Approximate values from a learned model for known or invented materials (not first-principles results).

NiSiO3 in R-3, Br on O's site by ML-HSE06 hybrid DFT (remark: further charges may be stable) -> (+/0) CTL above the VBM 4.7 eV
SrP4 in P41212 by ML-r2SCAN+rVV10 -> hole effective mass 2.1 m0
In0.375Ga0.625P/Si0.875Sn0.125 on In0.25Al0.75As(001) by ML-HSE06 with spin–orbit coupling (remark: this method failed a lab check) -> valence band lineup (In0.375Ga0.625P measured from Si0.875Sn0.125) -0.4 eV
MoZr2B6 in P6/mmm by ML-r2SCAN meta-GGA -> estimated energy band gap 0.0 eV